A fitted model's guesses for known or invented materials (not simulated directly).

1. AgO₂Sc [No. 166]: ML-r2SCAN+SOC SOC-corrected r2SCAN band gap 2.5 eV
2. CsKP₂Pd [No. 63]: ML-r2SCAN+SOC SOC-corrected r2SCAN band gap 1.0 eV
3. ordered AlAs₀.₅P₀.₅ [No. 115]: ML-r2SCAN+SOC SOC-corrected r2SCAN band gap 1.6 eV
4. F₃LiNa [No. 139]: ML-r2SCAN+SOC SOC-corrected r2SCAN band gap 1.4 eV
5. O₆PbPoSr₂ [No. 148]: ML-r2SCAN+SOC SOC-corrected r2SCAN band gap 0.9 eV
6. CsF₅MgNi [No. 74]: ML-r2SCAN+SOC SOC-corrected r2SCAN band gap 3.7 eV
7. AgF₆HfNa [No. 163]: ML-r2SCAN+SOC SOC-corrected r2SCAN band gap 3.6 eV
8. SnSb2O6 [P-31m]: ML-r2SCAN+SOC SOC-corrected r2SCAN band gap 1.6 eV